Formula	Method	Remark	Predicted Eg (Tauc) [eV]
glassy Ta0.58Sc0.35Mg0.07O1.09N0.64	ML-r2SCAN with HSE06's shift	a learned potential made the glass; this method failed a lab check	3.46
glassy Si0.8Zr0.2O1.29N0.48	ML-r2SCAN with HSE06's shift	a learned potential made the glass; this method failed a lab check	4.20
amorphous Si55Al40Y5 oxynitride with 46% N	ML-r2SCAN with HSE06's shift	a learned potential made the glass; this method failed a lab check	4.98
amorphous Ga18Ge8Se74	ML-r2SCAN with HSE06's shift	a learned potential made the glass; this method failed a lab check	1.46
glassy Al2O3–La2O3–SiO2–MgO (25.5 mol% Al2O3, 20.4 mol% La2O3, 38 mol% SiO2, 16.1 mol% MgO)	ML-r2SCAN with HSE06's shift	a learned potential made the glass; this method failed a lab check	6.27
amorphous Ge52Se44S4	ML-r2SCAN with HSE06's shift	a learned potential made the glass; this method failed a lab check	0.78
glassy Ge25Se49S26 (at.%)	ML-r2SCAN with HSE06's shift	a learned potential made the glass; this method failed a lab check	1.93
glassy In2O3–Nb2O5–La2O3–SiO2 (63.1 mol% In2O3, 26.2 mol% Nb2O5, 4.9 mol% La2O3, 5.8 mol% SiO2)	ML-r2SCAN with HSE06's shift	a learned potential made the glass; this method failed a lab check	3.56
glassy SiO2–P2O5–Al2O3 (66.7 mol% SiO2, 22.7 mol% P2O5, 10.7 mol% Al2O3)	ML-r2SCAN with HSE06's shift	a learned potential made the glass; this method failed a lab check	7.53
glassy SiO2–P2O5–MgO (77.3 mol% SiO2, 10.5 mol% P2O5, 12.2 mol% MgO)	ML-r2SCAN with HSE06's shift	a learned potential made the glass; this method failed a lab check	7.35
glassy SnO2–La2O3–ZnO (87 mol% SnO2, 8.7 mol% La2O3, 4.3 mol% ZnO)	ML-r2SCAN with HSE06's shift	a learned potential made the glass; this method failed a lab check	2.70
glassy Sn33Ge40Se27 (at.%)	ML-r2SCAN with HSE06's shift	a learned potential made the glass; this method failed a lab check	0.29